Approximate values: calculated results with some random noise added.

The value we adopt for the approximate HSE06 hybrid DFT conduction band offset (Si0.5Ge0.5 less Ge) of the interface of Si0.5Ge0.5 on Ge(001) (remark: the alloy is an ordered stand-in) is about -0.22 eV.
For Zn0.1875Mg0.8125S/Ge on Ge(110), approximate HSE06+SOC gives the hole barrier from the first layer into the second as -2.9 eV.
For the N_O–N_O complex in cuprite (cuprous oxide), the approximate HSE06 hybrid DFT binding energy (positive if they attract) (between neutral defects) is about -0.12 eV.
As for Fd-3m Pd13Te3(100) on Fm-3m SrS(100) (remark: this method failed a lab check: a barrier's change between two metals on one substrate), the hole barrier with approximate r²SCAN+rVV10 with HSE06 band edges comes out at 1.8 eV.
